| compound | space group | system | method | remark | result |
|---|---|---|---|---|---|
| Ge/Si1−xGex (x = 0.40625) interface, strained to Si0.9375Sn0.0625 (001) | - | - | ML-HSE06 with spin–orbit coupling | this method failed a lab check | valence band offset Ev(first layer) − Ev(second layer) 0.6 eV |
| Fm-3m Co2FeAl (111)/P63cm GdInO3 (11-20) interface | - | - | ML-r2SCAN+rVV10 with HSE06 band edges | this method failed a lab check; 4f levels left out | n-type barrier height 0.3 eV |
| amorphous Mg64Si36 oxynitride with 18% N | - | - | an ML model of a learned potential | - | density (d) 2.8 g/cc |
| Pm-3m Cu3Au (111) on P4/mmm NiMg (101) | - | - | ML-r2SCAN+rVV10 | this method failed a lab check | work of separation per unit area 3.1 J m-2 |
| Ca2HfO4 | Pbam | W on Hf's site | ML-DFT-HSE06 | further charges may be stable | (+/0) charge transition level above the VBM 3.6 eV |
| amorphous Si69B15P12Zr4 oxide | - | - | ML-r2SCAN+rVV10 | a learned potential made the glass | Young's modulus of elasticity 56 GPa |
| In2HfO5 | Cmcm | - | ML-DFT-r2SCAN | - | electronic dielectric constant 3.9 |
| P-6m2 WN (0001) on Pnma YF3 (010) | - | - | ML-r2SCAN+rVV10 | this method failed a lab check | work of separation per unit area 0.8 J m-2 |